The following values are all machine-learning estimates of the named functional's results, rather than calculations or measurements. Some random noise has been added.

Result for one Mg atom in place of a host Ge atom at the V3Pd/Ge(110) interface (remark: an idealized interface), estimated r2SCAN level, minimum segregation energy (interface minus semiconductor interior, at the most favourable site): -2.14 eV.
The estimated r2SCAN data give the interfacial work of separation (both surfaces relaxed, impurity retained by the one that binds it more strongly) for Ag(001) on C40-type NbSi2(11-21) with C at an areal density of 12.1 nm^-2 between them (remark: not checked against measurements) as about 0.64 J/m2.
Our estimated r2SCAN estimate of the relaxed work of separation (impurity left on the energetically preferred surface) for Re(0001) bonded to Pb-ended tetragonal perovskite-type PbTiO3(100) with Mn at 0.25 monolayer coverage in between (remark: not checked against measurements) is 1.8 J/m2.
Our estimated r2SCAN estimate of the dopant segregation energy (best interface site relative to the semiconductor interior, negative if the interface is preferred) for an extra Zr atom between lattice sites at the plane of contact between Pd5In3 and Si(111) (remark: an idealized interface) is about -2.1 eV.
The estimated r2SCAN functional places the segregation energy (best interface site versus semiconductor bulk, negative values favour pile-up) for a single Ru interstitial located at the SiGe(001)/In (body-centred tetragonal) boundary (remark: an idealized interface) at -1.1 eV.
Within the estimated HSE06 approximation, the complex binding energy (sum of the two neutral formation energies minus that of the neutral pair) for the Li-on-Ge substitution adjacent to the Li_i defect in SiGe, ordered as zinc blende (the real alloy is random) takes the value 1.6 eV.
